Crystal	Space group	Method	Hole density-of-states effective mass [m_0]
scheelite-type RaMoO₄	-	ML-r²SCAN	10.6
Cs₃Np₂GeTe₃O₁₅	P3̄m1, trigonal	ML-r²SCAN	14.9
Sr₆Pd₅O₁₅	P2₁, monoclinic	ML-r²SCAN	11.2
In₇BSb₈	F4̄3m, cubic	ML-r²SCAN+rVV10	1.11
NaPr₂TeO₆	P2₁/c, monoclinic	ML-r²SCAN	7.7
rubidium tetrafluorozincate (Rb₂ZnF₄)	I4/mmm, tetragonal	ML-r²SCAN	6.0
Rb₂GeTe₂S	P1̄, triclinic	ML-r²SCAN+rVV10	2.90
SrPdTeO₆	P3̄1c, trigonal	ML-r²SCAN	11.9